compound & functional & remark & result \\
\hline
a-Si$_{0.73}$Al$_{0.27}$O$_{1.599}$N$_{0.178}$ & ML-HSE06 & a learned potential made the glass & predicted bandgap energy with band tails included 5.19 eV \\
a-Sb$_{8}$Ga$_{8}$Se$_{58}$Te$_{26}$ & ML-r²SCAN+D3 & a learned potential made the glass & predicted band gap (tail states excluded) 1.04 eV \\